Estimates, from a fitted model

# ML-estimated elastic modulus [gigapascals]; ML-estimated Debye temperature [K]
Sn3Rh: 118 257
Al4Cu3N5Sr8: 88 318
Br4O19P6Ru2W: 47.3 278
cubic Co2.83Sm0.17Ge (#225): 190 383
Ti9Nb3Cr2Fe: 129 351
Ho5Mg5Al12Fe4Si6: 161 437
Mn3Cu0.25Pd0.75N0.89: 191 382
Hf0.6Co0.4C: 331 487
Mn2FeSi: 238 504
CuPb2: 46.7 147
hexagonal Nb1.56Co1.44 (#194): 237 397
Ni0.85Ru1.15P: 233 381
CaHf: 51 194
H7Ta3C7P3: 89 376
Hf4AlN3: 296 420
Ag2NS (P63/mmc): 39.7 167
Mn2OsB2: 337 506
Ba2Nb3Ge12: 121 306
Cr0.97V0.03N0.97: 431 745
Ti0.59Zr0.41O: 275 578
TmMn: 85 233
ZnTe(H2C)2: 20.4 205
Ta0.88V0.12C: 516 600
Li17Ge4: 48.2 415
cubic Fe0.9Zn3.1 (#225): 135 335
Ti0.3528Mn0.0072Ta0.43V0.21C: 498 678
PrCo2O2: 149 362
monoclinic SbRh6 (#14): 232 356
Zn1.69Cu0.98Cr0.3As2O8: 99 395
Ta4SrC3: 283 390
Ti0.5CW0.5: 519 688
Ti0.76Nb0.24C: 486 874